- Sc2Al3Pt in Pmm2: ML-r²SCAN real part of the dielectric function at 633 nm -2.2
- ordered BaAu2Ge1.5Sn0.5 in P-4m2: ML-r²SCAN real part of the dielectric function at 633 nm -2.7
- Y2CuSi8 in P4/mmm: ML-r²SCAN real part of the dielectric function at 633 nm -12.4
- Zr3Rh2IrTl3 in P-62m: ML-r²SCAN real part of the dielectric function at 633 nm 13.5
- LiTi19Fe3Ru15Pt2 in P4/nmm: ML-r²SCAN real part of the dielectric function at 633 nm 16.2
- Se2PtSn in P2_1/m: ML-r²SCAN real part of the dielectric function at 633 nm 9.5
- Ca2Sm6ScCu12Si12 in P2/m: ML-r²SCAN real part of the dielectric function at 633 nm 3.4
- LaSc4Ga4Pt3 in P3m1: ML-r²SCAN real part of the dielectric function at 633 nm 2.7